Task: estimate the ML-r2SCAN+rVV10 result for C16H12O8Mg in C2/c.
Answer: predicted energy band gap 2.83 eV

Task: estimate the ML-r2SCAN+rVV10 result for Mg11Bi7Sb15 in I4/mmm.
Answer: predicted energy band gap 0.00 eV